Rough figures, taken from calculations and perturbed at random

Q: What does approximate HSE06 hybrid DFT give for a complex of O-site C and O-site C in ferroelectric orthorhombic hafnium oxide (remark: a level of C_O–C_O may be missing)?
A: The (2−/−) charge transition level above the VBM is 3.73 eV.